Rough figures, taken from calculations and perturbed at random.

[approximate r2SCAN (Ansatz, unrelaxed, k points: 2)] The shift of the electron barrier for the B_Si defect coordinated to 4 Ti and 2 Si at site 3 in plane 1 of Si/a-Ti0.50Si0.50 junction sample 14 is 0.00 eV.
The table lists the approximate r2SCAN (VASP, relaxed) segregation energy from the bulk for Si0.5Ge0.5 contacted by amorphous Ti0.50(Si,Ge)0.50 (sample 7) with Sb in place of Ge at site 3 of plane 1 (neighboring atoms: 2 Ge, 2 Si) as -1.20 eV.
We report the approximate HSE06 with spin–orbit coupling electron barrier from the first layer into the second for the interface of GaP with Al0.9375Ga0.0625As0.0625P0.9375, (001) orientation, at the in-plane lattice constant of GaP as -0.67 eV.
This section concerns substitutional Al on the Si site paired with substitutional Ga on the Si site in alpha-quartz SiO2, whose binding energy (positive if they attract) (between neutral defects) in approximate hybrid DFT (HSE06) is 1.33 eV.
Note on Li solute in Ag at 500 K: segregation energy at the deepest site with approximate DFT (r2SCAN) is about 0.26 eV.
Modelling substitutional C on the N site paired with substitutional Mg on the Al site in wurtzite AlN with approximate DFT (r2SCAN), one finds that the binding energy (positive if they attract) (C_N(0) + Mg_Al(-1) → C_N–Mg_Al(-1)) is -0.01 eV.
If approximate DFT (r2SCAN) is used for interstitial F at the Ge/Si(111) interface (1.95×10¹⁴ cm⁻²) (remark: another sort of site lies lower), the resulting segregation energy (from the interior of Ge) is -0.1 eV.
What does approximate DFT (r2SCAN) give for the unrelaxed work of separation of HfO2 with a largely disordered Sr overlayer, with 7 interfacial O atoms per nm² (remark: a learned potential made the glass)? 3.30 J/m².
